Surrogate-model predictions

B on Zr's site next to Ga on Zr's site in zircon (ZrSiO4) was studied in surrogate HSE06, where its binding energy (positive if they attract) (B_Zr(0) + Ga_Zr(0) → B_Zr–Ga_Zr(0)) equals 1.02 eV.
C on O's site next to Lu on Al's site in α-Al2O3 was studied in ML-predicted HSE06 (remark: shallow levels aren't counted), where its location of ε(0/-1) above the valence band edge equals 3.92 eV.